Task: estimate the ML-r2SCAN+rVV10 with HSE06 band edges result for Pd(001)/brookite-type TiO$_{2}$(110).
Answer: electron barrier 0.71 eV

Q: What does ML-r2SCAN+rVV10 with HSE06 band edges give for Os(0001)/AlN(11$\bar{2}$0)?
A: The electron barrier is 3.16 eV.

Task: estimate the ML-r2SCAN+rVV10 with HSE06 band edges result for Bi(0001) on CaO(001) (rock salt structure).
Answer: electron barrier 3.65 eV

Q: What does ML-r2SCAN+rVV10 with HSE06 band edges give for Cu(111)/CdF$_{2}$(110)?
A: The electron barrier is 0.92 eV.

Task: estimate the ML-r2SCAN+rVV10 with HSE06 band edges result for Os(0001)/LiTaO$_{3}$(10$\bar{1}$0).
Answer: electron barrier 1.72 eV

Task: estimate the ML-r2SCAN+rVV10 with HSE06 band edges result for Ru(0001) on TiO2-ended SrTiO3(001) (cubic perovskite structure).
Answer: electron barrier 0.39 eV

Q: What does ML-r2SCAN+rVV10 with HSE06 band edges give for Cu3Au(111) on BeO(10−10) (wurtzite structure)?
A: The electron barrier is 5.48 eV.

Task: estimate the ML-r2SCAN+rVV10 with HSE06 band edges result for Ag(001)/Sc$_{2}$O$_{3}$(110).
Answer: electron barrier 2.45 eV

Task: estimate the ML-r2SCAN+rVV10 with HSE06 band edges result for RuAl(110)/corundum-type Ga$_{2}$O$_{3}$(0001).
Answer: electron barrier 1.34 eV

Q: What does ML-r2SCAN+rVV10 with HSE06 band edges give for Cu(111) on Mg-ended KMgF3(001) (cubic perovskite structure)?
A: The electron barrier is 4.87 eV.

Task: estimate the ML-r2SCAN+rVV10 with HSE06 band edges result for CuAu(101)/LiYF$_{4}$(112).
Answer: electron barrier 4.49 eV

Task: estimate the ML-r2SCAN+rVV10 with HSE06 band edges result for Cu(111)/GaPO$_{4}$(01$\bar{1}$2).
Answer: electron barrier 2.51 eV